All values below are estimates from a machine-learned model of what the named method would give, not calculations or measurements. Some random noise has been added.

Surrogate r2SCAN puts the bulk-to-interface segregation energy for MoIr on SiGe(001) with one Mg atom in place of a host Si atom at the interface (remark: an idealized interface) at about -1.8 eV.
Going by surrogate r2SCAN, the minimum segregation energy (interface minus semiconductor interior, at the most favourable site) for substitutional N at the junction of YPb2 (relaxed from COD 1523371) and Si(111) (remark: an idealized interface) should be -1.9 eV.
The predicted segregation energy for a single Li interstitial at the buried interface of Ti2AlN-covered Si(110) (remark: an idealized interface), using surrogate r2SCAN, is -0.5 eV.
The surrogate r2SCAN value of the segregation energy per dopant atom for the Ag interstitial in the interfacial region of Mo3Si/Si(110) (remark: an idealized interface) is -2.2 eV.
Checked the surrogate r2SCAN segregation energy (minimum dopant energy over interface sites minus its energy within the semiconductor) for interstitial W at the Ge(001) face beneath a layer of amorphous PrYO3 (remark: an idealized interface; a learned potential made the glass) and got -3.4 eV.
If surrogate r2SCAN is used for HfAl3 on Ge(110) with O at an interstitial site at the interface (remark: an idealized interface), the resulting bulk-to-interface segregation energy is about -1.2 eV.
The surrogate r2SCAN result for the segregation energy (dopant energy at the best interface site minus that inside the semiconductor) of one Au atom in an interstitial position at the interface between YIn and Si(111) (remark: an idealized interface) is about -4.6 eV.
Estimated best-site segregation energy (interface minus semiconductor interior) for a substitutional Be atom at the Ru (hcp)/Ge(110) interface (remark: an idealized interface) (surrogate r2SCAN): -1.14 eV.
As for the PtSi/Ge(111) heterointerface hosting Al at a site normally held by Ge (remark: an idealized interface), the dopant segregation energy (best interface site relative to the semiconductor interior, negative if the interface is preferred) with surrogate r2SCAN comes out at about -1.21 eV.
According to surrogate r2SCAN, the segregation energy per dopant atom for an interstitial vanadium atom sitting between the ZrGe2 film and the SiGe(001) surface (remark: an idealized interface) equals about -2.8 eV.
We consider an interstitial Mn atom at the interface of TiAl on SiGe(110) (remark: an idealized interface), for which the surrogate r2SCAN best-site segregation energy (interface minus semiconductor interior) is about -2.5 eV.
The interface segregation energy obtained with surrogate r2SCAN for Zn on the Si sublattice where Ir2Si meets Si(111) (remark: an idealized interface) is -1.28 eV.
Next is the Te-on-Si substitution sitting between the VIr (relaxed from COD 2310206) film and the Si(001) surface (remark: an idealized interface), where surrogate r2SCAN puts the interface segregation energy (referenced to the dopant inside the semiconductor, negative if the best interface site attracts it) at -1.1 eV.
Within the surrogate r2SCAN approximation, the interfacial dopant segregation energy for N occupying one Si site at an interface site in the Hf5Ga3/SiGe(001) stack (remark: an idealized interface) takes the value -4.9 eV.
Surrogate r2SCAN predicts the segregation energy (minimum dopant energy over interface sites minus its energy within the semiconductor) for a substitutional In atom in the interfacial region of Er/Si(001) (remark: an idealized interface) to be -1.6 eV.
In the case of the Ti2Cu3 (relaxed from COD 1525232)/Si(110) heterointerface hosting interstitial S (remark: an idealized interface), the segregation energy from surrogate r2SCAN is about -2.1 eV.
The short answer is that the surrogate r2SCAN minimum segregation energy (interface minus semiconductor interior, at the most favourable site) for substitutional Sn at the boundary between Ge(110) and a film of IrGe (remark: an idealized interface) is -0.4 eV.
We report the surrogate r2SCAN best-site segregation energy for Al on the Si sublattice at the amorphous Ba0.8La0.2O1.1/Si(001) interface (remark: an idealized interface; a learned potential made the glass) as -0.9 eV.
